## Ru₅Ir₅Nb₃Yb₃ (R3̄m, No. 166)
ML-r2SCAN results
bulk modulus K: 218 GPa

## cubic LiAlGe(110)/trigonal Te(101̄0) heterojunction
ML-r2SCAN+rVV10 with HSE06 band edges results
valence band lineup (LiAlGe measured from Te): 0.24 eV

## GaAsSe₄ (C2/c, No. 15)
ML-r2SCAN+rVV10 results
m_e*: 0.73 m₀

## K(110)/zabuyelite-structured Li₂CO₃(001) stack
ML-r2SCAN+rVV10 results
remark: this method failed a lab check
work of separation: 0.19 J m⁻²